Output of a DFT surrogate.

ML-r²SCAN run on Ca₂Ir₃ZnGe₄ in P-4m2 finished: electronic DOS g(E_F) = 0.51 per eV per atom
ML-r²SCAN+rVV10 run on rhombohedral HgIn (01-12) on cubic niobium-tin (100) finished: junction contact potential = 0.3 eV
ML-r²SCAN+rVV10 run on 1T-PtTe₂ (0001) on hexagonal Pt₂Ge (10-10) finished: junction contact potential = -0.7 eV
ML-r²SCAN run on V₄Ni₅ in I4/mmm finished: magnetization = 0.03 T